Learned estimates of DFT results for real and hypothetical materials (not simulated directly).

ML-r²SCAN+rVV10 predicts that In3TeS4 (Cm) has a net magnetic moment of 0.00 μB/atom.
ML-r2SCAN meta-GGA gives a neutral O vacancy (V_O) in Y4Hf2ZrO12 (Fddd, #70) (μ_O at the O-rich limit) a change of net moment of 0.0 μB.
ML-r2SCAN meta-GGA predicts that Ti2C (Pbcn, #60) has an interband ε2 (3 eV) of 13.
ML-r2SCAN meta-GGA predicts that GeW3Cr4 (Pmmm) has a Poisson ratio of 0.28.
ML-r²SCAN + SOC predicts that CrH2N4SO4 (Cmce, #64) has a valence spin splitting of 0.0 meV.
ML-r2SCAN meta-GGA predicts that SrMg2AuGe (I4mm, #107) has a reflectance (550 nm) of 58 %.
ML-r2SCAN meta-GGA predicts that Ta6Pt5Sb (Immm, #71) has an absorption of a small sphere in water (400 to 700 nm) of 14 μm²/μm³.
ML-r2SCAN meta-GGA gives Bi2Pd4Al3Sn (P63/mmc) a least unscreened plasma energy over polarisations of 4.1 eV.
ML-r2SCAN meta-GGA predicts that Ca2Pd4YSn3 (P-4m2, #115) has an elastic constant (C66) of 29 GPa.
ML-r2SCAN meta-GGA predicts that SiTeSe (P3m1, #156) has a resistivity times mean free path along best axis of 26 ×10⁻¹⁶ Ω m².
ML-r2SCAN meta-GGA gives TaMoZn4 (F-43m) a reflectance (450 nm) of 54 %.
ML-r2SCAN meta-GGA gives Ca2TlNaO6 (P21/c) (at 300 K) an isochoric heat capacity of 2.6 MJ/(m³ K).
ML-r2SCAN meta-GGA gives SrAu2Sb2 (C2/m, #12) an absorption of a small sphere in water (400 to 700 nm) of 15 μm²/μm³.
ML-r2SCAN meta-GGA gives K2Rh2Pt2GaAs3 (C2, #5) a states at Fermi level of 0.31 per eV per atom.
ML-r2SCAN meta-GGA predicts that EuSc2Se4 (Fd-3m, #227) has an estimated least direct gap of 0.3 eV.
ML-r²SCAN+rVV10 shifted to the HSE06 gap predicts that MgHCl2 (C2/m) has a refractive index at long wavelengths of 1.6.